Properties predicted by machine learning for possibly hypothetical materials:

lithium nickel vanadate (LiNiVO4) (Pnma) by ML-r2SCAN+U and HSE06 → ion-clamped dielectric constant 4.08
CsRb2CdI5 (Immm) by ML-r2SCAN → average electron effective mass 0.43 m0
OsW/amorphous Al2O3 interface by ML-r2SCAN (remark: a learned potential made the glass) → work per unit area to separate the interface without relaxation 2.37 J/m^2
ordered Fe2Te2.625S0.375 (R-3m) by ML-r2SCAN+rVV10 → Drude plasma frequency 1.30 eV
In0.3125Ga0.6875As0.1875Sb0.8125/GaAs on InP(001) by ML-HSE06+SOC (remark: this method failed a lab check) → valence band offset of In0.3125Ga0.6875As0.1875Sb0.8125 with respect to GaAs 0.64 eV
ZrTi3O4 (Cmmm) by ML-PBEsol → electrical resistivity at 300 K 36.4 μΩ·cm
Na3ErBr6(130) slab (C2/m) by ML-r2SCAN → specific surface energy 0.17 J/m^2
WC on Ge(001) by ML-r2SCAN with HSE06 band edges (remark: this method failed a lab check) → φBn 0.56 eV
La4Ge2C (I4/mmm) by ML-PBEsol → G-modulus 32.6 GPa
a-Sc0.51Si0.49O1.335N0.273 by ML-r2SCAN (remark: a learned potential made the glass) → formation energy per atom (ΔEf) -2.94 eV/atom
film of PtTe2 on CdZnTe2(001) by ML-r2SCAN → specific interfacial energy 0.65 J/m^2
Y4Ni2AlGe4 (C2/m) by ML-r2SCAN → G-modulus 65 GPa
Li2Mg4Al2Te7O (Pm), Li-on-Mg antisite by ML-HSE06 (remark: further charges may be stable) → trap level Et − Ev (0/−) 0.47 eV
Na3SrSc2AlF14 (P31) by ML-r2SCAN → average electron effective mass 28 m0
RuAl(110)/ML SnO junction by ML-r2SCAN+rVV10 with HSE06 band edges (remark: this method failed a lab check) → φBn 1.87 eV
PtN2Se2 (C2/m), Se vacancy by ML-DD-RSH-CAM (remark: further charges may be stable) → trap level Et − Ev (0/−) 1.58 eV
Mn2AlTlBrF7 (P6_3mc) by ML-r2SCAN+U (remark: without LO-TO splitting) → top zone-centre optical mode 643 cm-1
Cmcm Pd3S(111) on Amm2 KNbO3(100) by ML-r2SCAN+rVV10 with HSE06 band edges (remark: this method failed a lab check) → φBn 0.39 eV
Ra9Mn6Cr6As2O38 (R-3m), (0001) surface by ML-r2SCAN → specific surface energy 0.60 J/m^2
Sb(0001)/ML MoTe2 junction by ML-r2SCAN+rVV10 with HSE06 band edges (remark: this method failed a lab check) → φBn 0.35 eV
Rb2AgVTe4 (P6_3mc) by ML-r2SCAN+rVV10 → valence-band hole effective mass 0.80 m0
NaSr3SiS3 (P-1), Na vacancy by ML-r2SCAN with HSE06 band edges (remark: further charges may be stable) → trap level Et − Ev (0/−) 0.58 eV
In2Pd7Se7S10 (P-6m2) by ML-r2SCAN+rVV10 → mean linear CTE at 300 K 8.5 10⁻⁶/K
amorphous In19Se53S28 by ML-r2SCAN with HSE06's shift (remark: a learned potential made the glass; this method failed a lab check) → estimated optical band gap (Tauc) 1.41 eV